CaBe4CN2 (R-3m), (10-14) surface by ML-r²SCAN → surface energy 1.0 J/m^2
BaSr2BiI2Br (P4/mmm), (110) surface by ML-r²SCAN → surface energy 0.3 J/m^2
Zr8Bi (Cmcm), (010) surface by ML-r²SCAN → surface energy 1.3 J/m^2
MnPd6Zn5 (Cmmm), (100) surface by ML-r²SCAN → surface energy 1.5 J/m^2
Sn7In32TcSe24 (P1), (010) surface by ML-r2SCAN+rVV10 → surface energy 0.4 J/m^2
La2Ni3Ag9As7 (P-6), (21-31) surface by ML-r²SCAN → surface energy 0.8 J/m^2
TiBe16Pd6Rh (P3m1), (0001) surface by ML-r²SCAN → surface energy 1.9 J/m^2
Ba4IrNSe (I4mm), (110) surface by ML-r²SCAN → surface energy 0.4 J/m^2